Properties predicted by machine learning:

Compound & Symmetry & Method & Effective mass of holes [m₀] \\
\hline
RbRuSe₂O₈ & C2/m, No. 12 & ML-r²SCAN & 7.3 \\